Estimates, from a fitted model

# ML-estimated elastic stiffness constant C44 [GPa]; ML-estimated Debye temperature [K]; ML-estimated volume per atom [Å³]; ML-estimated linear thermal expansion coefficient [10⁻⁶ K⁻¹]; ML-estimated rigidity modulus [GPa]
KV(HO2)2 (I-42d, #122) 12.3 326 12.77 27 13.8
MnInAu2 52 160 17.62 20 22.7
Ru7Ti8 99 480 14.49 7.7 116
CsRbF2 8.3 197 24.4 31 11.7
EuTi0.98Nb0.02O3 109 537 11.96 9 101
Ti0.2Mo0.8C 194 759 10.35 6.5 209
Pd2FeCo 95 340 13.39 14 67
Fe1.17Mo1.755Ca0.081Mg0.069Al1.9Si3O12 84 678 10.47 4.8 89